ML-r2SCAN+rVV10 predicts that the Ru(10-10)/1L phosphorene contact has a work per unit area to rigidly separate the interface of 5.21 J/m^2.
ML-r2SCAN and r2SCAN+rVV10 predicts that TlSbS2 in P21/c has a static ε<sub>r</sub> of 36.5.
ML-r²SCAN gives Sc<sub>3</sub>Hf<sub>2</sub>Zr<sub>3</sub> in Immm a predicted band gap E<sub>g</sub> of 0.00 eV.
ML-r²SCAN predicts that La<sub>2</sub>Zn<sub>4</sub>Ga<sub>3</sub>Sn in Pmn2<sub>1</sub> has a plasma frequency of 3.59 eV.
ML-r2SCAN+rVV10 with HSE06 band edges gives the GeAsSe(001)/LiC(101) heterojunction a VBO (GeAsSe relative to LiC) of 0.44 eV.
ML-r2SCAN+rVV10 predicts that CuAu2TiSe4 in P2/m has a formation enthalpy of -0.47 eV atom⁻¹.
ML-HSE gives SbCl5 in Ima2 a predicted band gap E<sub>g</sub> of 2.79 eV.
ML-r2SCAN+U predicts that NiAs2O6 in C2/c (at 300 K) has an isotopically pure κ<sub>ph</sub> of 4.7 W/m·K.
ML-r2SCAN+rVV10 predicts that a-TiO<sub>2</sub>–HfO<sub>2</sub>–Al<sub>2</sub>O<sub>3</sub> (44.1 mol% TiO<sub>2</sub>, 42.9 mol% HfO<sub>2</sub>, 13 mol% Al<sub>2</sub>O<sub>3</sub>) (remark: a learned potential made the glass) has an E-modulus of 141 GPa.
ML-r2SCAN with HSE06 band edges gives the AlP(001)–HfOs interface (remark: this method failed a lab check) an n-type barrier height of 0.51 eV.
ML-r2SCAN+rVV10 gives a-Al<sub>2</sub>O<sub>3</sub>–BaO (55 mol% Al<sub>2</sub>O<sub>3</sub>, 45 mol% BaO) (remark: a learned potential made the glass) a formation energy relative to the pure elements of -3.25 eV atom⁻¹.
ML-GW (G0W0@r2SCAN) predicts that Ca2(S2O5)(SO3) in P-1 has a predicted band gap E<sub>g</sub> of 7.13 eV.
ML-r2SCAN+rVV10 with HSE06 band edges gives F-43m LiZnP(110) on F-43m CdTe(111)A, fit 4 a VBO (LiZnP relative to CdTe) of 0.42 eV.
ML-r2SCAN+rVV10 predicts that the (101) surface of Na4CuO3 in Cc has an E<sub>surf</sub> of 0.63 J/m^2.
ML-r²SCAN gives Ni<sub>6</sub>Pt<sub>5</sub>Ga in P2/m a formation enthalpy of -0.19 eV atom⁻¹.
ML-r²SCAN predicts that ZnGeF<sub>4</sub> in R-3m has a predicted band gap E<sub>g</sub> of 3.97 eV.